Within ML-r²SCAN+rVV10, the (110) surface of La3ZnCl3 (P2/m) is found to have a surface energy of 0.57 J/m2.